Estimated by a model fitted to DFT

## monoclinic HfO2, substitutional Si on the O site in the first coordination shell of N at a site normally held by O
ML-predicted HSE06 results
binding energy (positive if they attract) (N_O(-1) + Si_O(+4) → N_O–Si_O(+3)): 2.82 eV